LuSc3O6 [Ia-3, no. 206]; ML-r²SCAN; static dielectric constant: 16
LaBN2 [P-1, no. 2]; ML-r²SCAN; static dielectric constant: 21
Ca3CdAl4O10 [Pca2_1, no. 29]; ML-r²SCAN; static dielectric constant: 10
SrCa5Te6 [C2/m, no. 12]; ML-r2SCAN and r2SCAN+rVV10; static dielectric constant: 11
Ba3Zr2SiO9 [P-3m1, no. 164]; ML-r²SCAN; static dielectric constant: 36
CeGdIn2Se4 [R-3m, no. 166]; ML-r²SCAN; static dielectric constant: 33
Cu2Mg5Zn10Te16 [I-42m, no. 121]; ML-r2SCAN and HSE06; static dielectric constant: 9
CuAs2O6 [C2/c, no. 15]; ML-r2SCAN and HSE06; static dielectric constant: 7
LaBi7S12 [P2_1/m, no. 11]; ML-r2SCAN and r2SCAN+rVV10; static dielectric constant: 60
BaNa2PuB2Se7 [Cccm, no. 66]; ML-r2SCAN and r2SCAN+rVV10; static dielectric constant: 12
GaPO4 [I4_1, no. 80]; ML-r²SCAN; static dielectric constant: 4.8
Gd2ZrO5 [P2_1/c, no. 14]; ML-r2SCAN+U, with HSE06's ε∞; static dielectric constant: 26
ordered RbTa0.75Nb0.25O3 [R3, no. 146]; ML-r2SCANh; static dielectric constant: 31
SrCaSeS [R3m]; ML-r2SCAN and r2SCAN+rVV10; static dielectric constant: 11
LaTiTaO6 [P312, no. 149]; ML-PBE0; static dielectric constant: 37
Ba2Ta4CuBi2S4O28 [P-1, no. 2]; ML-r2SCAN and HSE06; static dielectric constant: 18
Sr2Ho2SO10 [C2/c, no. 15]; ML-r2SCAN, with HSE06's ε∞; static dielectric constant: 12
NaScO2 [R-3m, no. 166]; ML-HSE06; static dielectric constant: 14
Cs2Rb8Al10HfGe9O40 [P-4, no. 81]; ML-HSE06; static dielectric constant: 7
La2Mg4Ti2Si3O17 [P-1]; ML-r2SCAN and HSE06; static dielectric constant: 18
Li2SrSnSe4 [I-42m, no. 121]; ML-r²SCAN; static dielectric constant: 11
SrUHfS6 [P-31c, no. 163]; ML-r2SCAN and r2SCAN+rVV10; static dielectric constant: 16
Ho2Si2O7 [P-6, no. 174]; ML-r²SCAN; static dielectric constant: 9
ordered Mg0.5ZnCd0.5MnBe3Se6 [I-42m, no. 121]; ML-r2SCAN and r2SCAN+rVV10; static dielectric constant: 8